Machine-learning estimates, not calculations

With ML-estimated r2SCAN+rVV10, we obtain for an AuZn(100)/CaBr2(100) junction (remark: this method failed a lab check: work of separation) a work of separation of 0.4 J/m².
With ML-estimated r2SCAN+rVV10, we obtain for P-3m1 Sm2O2S(0001) on F-43m GaP(111)B a work of separation of 0.9 J/m².